Neural-network predictions for materials that may not exist.

copper, dilute Zn solute; ML-DFT-r2SCAN; heat of solution from its element: -0.26 eV
Mn7Be42Cu7NiRh3 (P4mm); ML-DFT-r2SCAN; plasma frequency: 3.01 eV